Learned estimates of DFT results.

We ran ML-DFT-r2SCAN on a (110)-oriented surface of BaRu2H6 in No. 227 (from the bulk band edges) and found that its ionization potential is 3.83 eV.
When antiferroelectric PbZrO3(011) with a rhombohedral BiAlO3(11-20) overlayer is calculated with ML-r²SCAN+rVV10 (remark: this method failed a lab check), the work of separation is 1.62 J m⁻².
When Si0.75P0.21Zr0.04O2.105 glass is calculated with ML-DFT-r2SCAN (remark: a learned potential made the glass), the static relative permittivity ε_r is 4.24.
We ran ML-DFT-r2SCAN on the (111) surface of Ba2Pd2Zn in P4/mbm and found that its vacuum work function is 2.34 eV.
We ran ML-r²SCAN+rVV10 on Au(111) on TaSi2(10−11) (C40 structure) (remark: this method failed a lab check) and found that its work of separation is 2.67 J m⁻².
When a dilute Pt solute in Mo in Im-3m is calculated with ML-DFT-r2SCAN, the solution enthalpy referenced to the pure solute element is 0.33 eV.
We ran ML-DFT-r2SCAN on the (10-1) surface of (H3O)Nd(SO4)2 in P21/c and found that its surface energy is 0.38 J m⁻².
When SrIn2As2 in R-3m is calculated with ML-DFT-r2SCAN, the isotope-pure κ_ph at T = 300 K, averaged over directions (BTE, r2SCAN) is 5.6 W m-1 K-1.